Learned estimates of DFT results (not simulated directly)

ML-r2SCAN+U+rVV10 run on cubic CoZnRb2F6 (#225) finished: effective mass of holes = 11.6 m_0
ML-DFT (r2SCAN) run on orthorhombic Ga22Fe5 (#43), neutral Va_Fe, Fe-rich finished: E_form = 0.68 eV
ML-hybrid DFT (HSE06) run on trigonal HfSc2MgTe6 (#163), Mg_i (remark: further charges may be stable) finished: trap level Et − Ev (+1/0) = 0.94 eV
ML-DFT (r2SCAN) run on SrCoMnN2 (P63mc) finished: average linear thermal expansivity at room temperature = 9.7 ppm/K
ML-DFT (r2SCAN) run on a-ZrO2-MgO (molar ratio 85:15) (remark: a learned potential made the glass) finished: ε(0) = 22.8
ML-r2SCAN+U run on NiBGaO4 (Imma) finished: average electron effective mass = 0.55 m_0
ML-r2SCAN+rVV10 run on Fm-3m K2SnCl6(110) on C2/c V2Se9(110) (remark: this method failed a lab check) finished: ideal work of separation = 0.18 J/m^2
ML-DFT (r2SCAN) run on triclinic AuBi5Se8 (#2) finished: shear modulus = 11.6 GPa